Ag$_{2}$Ni$_{5}$ (C2/m) | ML-r²SCAN | E$_{f}$: 0.17 eV atom⁻¹
Y$_{4}$InAl (P$\bar{3}$) | ML-r²SCAN | E$_{f}$: -0.36 eV atom⁻¹